Surrogate-model predictions

Cu₃Au(111)/titanium dioxide (101) (anatase structure) interface by ML-estimated r2SCAN+rVV10 (remark: this method failed a lab check: a work of adhesion's change between two substrates) -> work of separation W_sep 0.72 J m-2
film of CaCu5-type ThIr₅(112̄1) on monoclinic magnesium metavanadate (001) by ML-estimated r2SCAN+rVV10 (remark: this method failed a lab check: work of separation) -> work of separation W_sep 1.73 J m-2